# Estimates from a network trained on simulations (not simulated directly)

Crystal; Method; Remark; Schottky barrier height for electrons [eV]
ML MoS2/VS2; ML-r2SCAN+rVV10 with HSE06 band edges; this method failed a lab check; 1.3
monolayer HfSe2 on NiSi2(110); ML-r2SCAN+rVV10 with HSE06 band edges; this method failed a lab check; 0.3
monolayer SnS2 on Tl(10-10); ML-r2SCAN+rVV10 with HSE06 band edges; this method failed a lab check; 0.2
ML ZrS3/Os (0001); ML-r2SCAN+rVV10 with HSE06 band edges; this method failed a lab check; 0.1
ML Bi2Se3/Zn (0001); ML-r2SCAN+rVV10 with HSE06 band edges; this method failed a lab check; -0.8
ML arsenene/Pd (100); ML-r2SCAN+rVV10 with HSE06 band edges; this method failed a lab check; 1.0
ML SnS2/Mg (0001); ML-r2SCAN+rVV10 with HSE06 band edges; this method failed a lab check; 0.5
ML phosphorene/Ru (11-20); ML-r2SCAN+rVV10 with HSE06 band edges; this method failed a lab check; 0.7
ML BiOBr/Pb (110); ML-r2SCAN+rVV10 with HSE06 band edges; this method failed a lab check; -0.5
ML HfSe2/Bi (0001); ML-r2SCAN+rVV10 with HSE06 band edges; this method failed a lab check; 0.2
ML h-BN/Ag (100); ML-r2SCAN+rVV10 with HSE06 band edges; this method failed a lab check; 2.5
ML PtTe2/W (100); ML-r2SCAN+rVV10 with HSE06 band edges; this method failed a lab check; 1.2
monolayer SnSe on NbS2; ML-r2SCAN+rVV10 with HSE06 band edges; this method failed a lab check; 1.5
ML Bi2Se3/V (110); ML-r2SCAN+rVV10 with HSE06 band edges; this method failed a lab check; -0.4
ML PtS2/Ca2N; ML-r2SCAN+rVV10 with HSE06 band edges; this method failed a lab check; 0.9
monolayer Bi2Se3 on NiAl(110); ML-r2SCAN+rVV10 with HSE06 band edges; this method failed a lab check; -0.7
ML WSSe (S side down)/Ti3C2Cl2; ML-r2SCAN+rVV10 with HSE06 band edges; this method failed a lab check; 0.6
ML GaS/ZrN (100); ML-r2SCAN+rVV10 with HSE06 band edges; this method failed a lab check; 0.4
ML WS2/VS2; ML-r2SCAN+rVV10 with HSE06 band edges; this method failed a lab check; 1.7
ML PbI2/Ag (110); ML-r2SCAN+rVV10 with HSE06 band edges; this method failed a lab check; -0.3
ML ZrS2/Co (0001); ML-r2SCAN+rVV10 with HSE06 band edges; this method failed a lab check; 0.4
ML WSe2/Td-MoTe2; ML-r2SCAN+rVV10 with HSE06 band edges; this method failed a lab check; 1.2
ML GaS/Mo (111); ML-r2SCAN+rVV10 with HSE06 band edges; this method failed a lab check; 1.0
ML MoSSe (S side down)/Mg (0001); ML-r2SCAN+rVV10 with HSE06 band edges; this method failed a lab check; 0.3